Cr$_3$Ga$_2$GeW$_6$ (Immm) by ML-DFT (r2SCAN) -> imaginary dielectric function ε$_2$ (interband only) at 1.5 eV 35